Estimated by a model fitted to DFT

Within ML-estimated HSE06, the Zn_Si-Na_i complex in diamond cubic Si [Fd-3m] (remark: shallow levels aren't counted) is found to have a E(0/-1) − E_VBM of 0.26 eV.
One Be atom in an interstitial position directly beside an extra N atom between lattice sites in α-Al2O3 was studied in ML-estimated HSE06 (remark: shallow levels aren't counted), where its thermodynamic +3/+2 level above the valence band equals 1.84 eV.
C on O's site next to interstitial Zn in B4 ZnO was studied in ML-estimated HSE06 (remark: shallow levels aren't counted), where its position of the +1/0 level above the VBM equals 2.4 eV.
Within ML-estimated HSE06, the Se_O-Sn_Zr complex in monoclinic ZrO2 (remark: shallow levels aren't counted) is found to have a 0/-2 ionization level above the VBM of 4.25 eV.